Predictions of a model fitted to DFT for real and hypothetical materials (not calculations).

ML-r2SCAN+rVV10 run on C16H32N4O8S2 (P-1, #2) finished: crystal density = 1.5 g/cc